Surrogate-model predictions

ML-predicted HSE06 hybrid DFT gives Be_i–Sn_Zr in monoclinic ZrO2 (remark: shallow levels aren't counted) a (0/2-) charge transition level above the VBM of 4.81 eV.
estimated HSE06 hybrid DFT gives Lu_Hf–Al_Hf in polar orthorhombic HfO2 (space group Pca21) (remark: shallow levels aren't counted) a (2+/+) charge transition level above the VBM of 0.39 eV.
ML-HSE06 hybrid DFT gives Cu_i–B_Ga in wurtzite GaN (remark: shallow levels aren't counted) a (2+/+) charge transition level above the VBM of 0.81 eV.
ML-predicted HSE06 hybrid DFT predicts that Vac_Se–Be_W in 2H-WSe2 (remark: shallow levels aren't counted) has a (-/2-) charge transition level above the VBM of 1.06 eV.
ML-predicted HSE06 hybrid DFT predicts that K_i–B_Si in 3C-SiC (space group F-43m) (remark: shallow levels aren't counted) has a (+/0) charge transition level above the VBM of 0.04 eV.
ML-predicted HSE06 hybrid DFT predicts that Al_Hf–Ag_Zr in HfZrO4 (space group Pc) (ordered alloy) (remark: shallow levels aren't counted) has a (0/-) charge transition level above the VBM of 1.02 eV.
estimated HSE06 hybrid DFT predicts that Al on In's site next to interstitial vanadium (V, which isn't a vacancy) in bixbyite In2O3 (space group Ia-3) (remark: shallow levels aren't counted) has a (3+/2+) charge transition level above the VBM of 2.06 eV.
ML-estimated HSE06 hybrid DFT predicts that Zn_Si–F_O in alpha-quartz SiO2 (remark: shallow levels aren't counted) has a (-/3-) charge transition level above the VBM of 7.64 eV.